Machine-learning estimates (not calculations)

Crystal	Symmetry	System	Functional	Remark	Result
Pt	-	silicon dissolved at low concentration	ML-DFT (r2SCAN)	-	solution enthalpy referenced to the pure solute element -1.40 eV
Sr2CaY2GaP5	Pm	-	ML-r2SCAN+rVV10	-	E_form -1.46 eV atom⁻¹
amorphous Ga–As–Se (17 at.% Ga, 29 at.% As and 54 at.% Se)	-	-	ML-r2SCAN+rVV10	a learned potential made the glass	volumetric mass density 4.58 g cm⁻³
SrSn(BO₃)₂	No. 148	missing oxygen atom	ML-DD-RSH-CAM	further charges may be stable	transition level ε(0/1-) measured from the VBM 6.92 eV
amorphous In53Sn23Ga15Al9 oxide	-	-	ML-DFT (r2SCAN)	a learned potential made the glass	dielectric constant κ (static) 14.7
TiAuGa₂	No. 123	-	ML-r2SCAN, quasi-harmonic to first order	-	r2SCAN-calculated average linear thermal expansivity at T = 300 K 14.2 10⁻⁶/K
C12H10ClN3O4	P-1	-	ML-DFT (r2SCAN)	-	me* 8.6 m₀
Mg₃ZrSn₃Hg₆S₈	No. 11	-	ML-r2SCAN+rVV10	-	E_form -0.86 eV atom⁻¹
NaDyTi₂O₆(100) slab	No. 31	-	ML-DFT (r2SCAN)	-	surface energy γ 1.23 J/m²
NiP₃/c-BN(110)	-	-	ML-r2SCAN with HSE06 band edges	this method failed a lab check	electron injection barrier 2.84 eV
amorphous Ge–Sb–S (13 at.% Ge, 42 at.% Sb and 45 at.% S)	-	-	ML-hybrid DFT (HSE06)	a learned potential made the glass	estimated electronic gap not counting tail states 1.84 eV
Ca₂Bi(101) slab	No. 139	from the bulk band edges	ML-r2SCAN+rVV10	-	ionization potential 2.67 eV
Gd2USi2Se3S5	P21	temperature: 300	ML-r2SCAN+D4	-	isotopically pure average lattice thermal conductivity at 300 K (r2SCAN, BTE) 1.07 W/m·K
BaSr2GaO4F	I4/mcm	Si on Ga's site	ML-DD-RSH-CAM	further charges may be stable	transition level ε(1+/0) measured from the VBM 6.78 eV
BaO	No. 225	aluminum interstitial defect	an ML model of the study of a defect (r2SCAN, against HSE06's band edges)	further charges may be stable	ΔEf of the defect at midgap under optimal growth conditions for its formation -1.08 eV
Co₈In₇Ge₅(001) slab	No. 1	-	ML-RPBE	-	RPBE adsorption energy of COOH -0.52 eV